Rough figures, taken from calculations and perturbed at random.

The approximate DFT-r2SCAN result for the binding energy (positive if they attract) (B_Si(-1) + Co_i(+1) → B_Si–Co_i(0)) of B on Si's site next to interstitial Co in diamond cubic Si (Fd-3m) is about 0.60 eV.
Here the binding energy (positive if they attract) (C_Si(0) + Cu_i(0) → C_Si–Cu_i(0)) for a carbon–copper defect pair (C_Si–Cu_i) in alpha-quartz SiO2 (remark: C_Si–Cu_i can rearrange into a lower defect) is given by approximate DFT-r2SCAN as about 2.0 eV.
Using approximate PBE0, we find that the binding energy (positive if they attract) (Al_Si(0) + C_N(+1) → Al_Si–C_N(+1)) for Al on Si's site next to C on N's site in beta-Si3N4 (P63/m) is about 0.4 eV.
Question: For a tin–strontium defect pair (SnHf–SrHf) in monoclinic HfO2 (remark: some electrons of Sn_Hf–Sr_Hf(-4) may be the host's own), what is the binding energy (positive if they attract) (Sn_Hf(-2) + Sr_Hf(-2) → Sn_Hf–Sr_Hf(-4)) in approximate DFT-r2SCAN? Answer: about -0.52 eV.
The approximate DFT-HSE06 functional places the binding energy (positive if they attract) (N_O(-1) + P_Si(-3) → N_O–P_Si(-4)) for a nitrogen–phosphorus defect pair (NO–PSi) in hafnon (HfSiO4) (remark: N_O–P_Si(-4) has rearranged away from the named sites; some electrons of N_O–P_Si(-4) may be the host's own; some electrons of P_Si(-3) may be the host's own) at -0.68 eV.
For a carbon–fluorine defect pair (C_O–F_i) in quartz (SiO2) (No. 154) (remark: C_O–F_i can rearrange into a lower defect; F_i can rearrange into a lower defect), the binding energy (positive if they attract) (C_O(0) + F_i(0) → C_O–F_i(0)) at the approximate DFT-r2SCAN level of theory is about 3.92 eV.
Using approximate DFT-HSE06, we find that the binding energy (positive if they attract) (Zn_In(-1) + F_i(0) → Zn_In–F_i(-1)) for a zinc–fluorine defect pair (Zn_In–F_i) in bixbyite In2O3 (No. 206) (remark: Zn_In–F_i can rearrange into a lower defect; F_i can rearrange into a lower defect) is about 0.88 eV.
If approximate DFT-HSE06 is used for a carbon–nitrogen defect pair (CGe–NGe) in diamond-cubic Ge (No. 227), the resulting binding energy (positive if they attract) (Fermi level at the conduction band's bottom) is about 0.87 eV.
The table lists the approximate DFT-HSE06 binding energy (positive if they attract) (Zn_Al(-1) + v_Al(-2) → Zn_Al–v_Al(-3)) for a zinc–vacancy defect pair (ZnAl–VAl) in 2H-AlN (remark: Zn_Al–v_Al can rearrange into a lower defect; v_Al can rearrange into a lower defect) as about -0.99 eV.
The predicted binding energy (positive if they attract) (Ge_Si(0) + F_i(0) → Ge_Si–F_i(0)) for a germanium–fluorine defect pair (Ge_Si–F_i) in low quartz (SiO2) (remark: Ge_Si–F_i can rearrange into a lower defect; F_i can rearrange into a lower defect), using approximate PBE0, is about 0.2 eV.
The value we adopt for the approximate DFT-HSE06 binding energy (positive if they attract) (C_S(0) + N_S(-1) → C_S–N_S(-1)) of a carbon–nitrogen defect pair (CS–NS) in 2H-WS2 is 0.6 eV.
The approximate DFT-HSE06 data give the binding energy (positive if they attract) (Fermi level at mid-gap) for a fluorine–germanium defect pair (FO–GeGa) in monoclinic Ga2O3 as -0.70 eV.
We consider a hafnium–hafnium defect pair (HfLa–HfLa) in A-type La2O3, for which the approximate DFT-HSE06 binding energy (positive if they attract) (Hf_La(-1) + Hf_La(-1) → Hf_La–Hf_La(-2)) is about 0.10 eV.
